Approximate values from a learned model for real and hypothetical materials (not calculations).

Task: estimate the ML-DFT-r2SCAN result for FZrAcO in R3m, no. 160 (remark: probably metallic, and in good metals electrons carry most of the heat).
Answer: theoretical minimum κ<sub>L</sub> 0.759 W m⁻¹ K⁻¹

Task: estimate the ML-DFT-r2SCAN result for ZrCu<sub>7</sub>Fe<sub>2</sub> in P-1, no. 2.
Answer: elastic anisotropy index Aᵁ 1.13

Q: What does ML-DFT-r2SCAN give for LaZn<sub>4</sub>Fe<sub>2</sub> in Immm, no. 71?
A: The ρλ is 19.7 ×10⁻¹⁶ Ω m².

Task: estimate the ML-r²SCAN+rVV10 result for AlMg₂PSn in P2₁/m, #11.
Answer: bulk modulus −V(∂P/∂V) 50 GPa

Q: What does ML-r²SCAN shifted to the HSE06 gap give for Ba<sub>2</sub>CdPb<sub>4</sub>F<sub>14</sub> in R-3, no. 148?
A: The threshold energy for direct absorption of 1 per micrometer is 5.91 eV.

Q: What does ML-r²SCAN with HSE06 band edges give for SiGe(110) contacted by InBi (remark: this method failed a lab check)?
A: The barrier height Φ<sub>Bp</sub> is 0.18 eV.

Q: What does ML-DFT-r2SCAN give for CrAu<sub>4</sub>Zn<sub>3</sub> in R-3m, no. 166?
A: The elastic anisotropy index Aᵁ is 6.5.

Q: What does ML-r²SCAN+U shifted to the HSE06 gap give for Sr<sub>2</sub>YNi<sub>2</sub>FeO<sub>7</sub> in Ima2, no. 46?
A: The predicted excess of the optical onset over the energy gap is 0.422 eV.

Q: What does ML-DFT-r2SCAN give for Sc<sub>3</sub>Ni<sub>2</sub>Zn in P4/mmm, no. 123?
A: The C<sub>44</sub> is 54.2 GPa.

Q: What does ML-r²SCAN shifted to the HSE06 gap give for Bi<sub>2</sub>TeSe<sub>5</sub> in P-1, no. 2?
A: The n(589 nm) is 4.83.

Q: What does ML-r²SCAN+SOC give for Si3PH6 in I213?
A: The spin splitting of the conduction band is 0.0 meV.

Task: estimate the ML-r²SCAN+rVV10 result for MnGa2Te3S in P1 (at 300 K).
Answer: κ<sub>ph</sub> 5.0 W m⁻¹ K⁻¹

Q: What does ML-r²SCAN shifted to the HSE06 gap give for Cs<sub>3</sub>Cd<sub>2</sub>Cl<sub>2</sub>F<sub>5</sub> in Pmc2<sub>1</sub>, no. 26?
A: The ideal solar cell efficiency for a 0.5 μm thick absorber with direct absorption only is 0.1 %.

Q: What does ML-DFT-HSE06 give for Rb2Y2Hf3SnO12 in P-4?
A: The birefringence magnitude is 0.041.

Q: What does ML-DFT-r2SCAN give for Y<sub>12</sub>AlIn<sub>6</sub>Ir<sub>15</sub>Rh<sub>2</sub> in Pmma, no. 51?
A: The ρλ is 26.4 ×10⁻¹⁶ Ω m².

Task: estimate the ML-DFT-r2SCAN result for Y<sub>5</sub>Ge<sub>6</sub> in Cmmm, no. 65.
Answer: volume-normalized absorption cross section of a small nanosphere in water (400–700 nm) 14.2 μm²/μm³